AlGaN2(000-1) contacted by ScAl3 by ML-DFT (r2SCAN) → interfacial energy -0.2 J/m²
ScH2 on AlGaN2(10-10) by ML-DFT (r2SCAN) → interfacial energy 0.2 J/m²
Ga2AsSb(001) contacted by ZrCu5 by ML-DFT (r2SCAN) → interfacial energy 0.5 J/m²
GaSb(110) contacted by HfSn by ML-DFT (r2SCAN) → interfacial energy 0.5 J/m²
YPd3 on AlGaSb2(110) by ML-DFT (r2SCAN) → interfacial energy 0.0 J/m²
WB2 on GaSb(001) by ML-DFT (r2SCAN) → interfacial energy 1.7 J/m²
LaZn on InP(110) by ML-DFT (r2SCAN) → interfacial energy -1.9 J/m²
AlGaN2(10-10) contacted by NbRh by ML-DFT (r2SCAN) → interfacial energy 1.1 J/m²
Ga2AsP(110) contacted by Sc3Si5 by ML-DFT (r2SCAN) → interfacial energy 0.2 J/m²
Ge(110) contacted by ScRh3 by ML-DFT (r2SCAN) → interfacial energy -0.5 J/m²
4H-SiC(000-1) contacted by Au3Zn by ML-DFT (r2SCAN) → interfacial energy 1.4 J/m²
Si(110) contacted by MoN by ML-DFT (r2SCAN) → interfacial energy -3.1 J/m²
Ge(001) contacted by Y5Si3 by ML-DFT (r2SCAN) → interfacial energy -0.6 J/m²
AlGaN2(0001) contacted by ScIn3 by ML-DFT (r2SCAN) → interfacial energy 0.5 J/m²
3C-SiC(001) contacted by PdTe by ML-DFT (r2SCAN) → interfacial energy 1.2 J/m²
Ga2AsP(110) contacted by Mg5Ga2 by ML-DFT (r2SCAN) → interfacial energy 0.4 J/m²
diamond(111) contacted by Y5Ge3 by ML-DFT (r2SCAN) → interfacial energy 3.0 J/m²
c-BN(001) contacted by ErBi by ML-DFT (r2SCAN) → interfacial energy 3.1 J/m²
CdS(10-10) contacted by NbSn2 by ML-DFT (r2SCAN) → interfacial energy 0.7 J/m²
Si(111) contacted by RhSn, with segregated Se by ML-DFT (r2SCAN) → interfacial energy 0.1 J/m²
CdTe(001) contacted by α-FeSi2 by ML-DFT (r2SCAN) → interfacial energy 1.8 J/m²
Sn4As3 on InAlAs2(001) by ML-DFT (r2SCAN) → interfacial energy 0.5 J/m²
diamond(001) contacted by NiP3 by ML-DFT (r2SCAN) → interfacial energy 3.7 J/m²
GaSb(110) contacted by Ni3Si by ML-DFT (r2SCAN) → interfacial energy 1.1 J/m²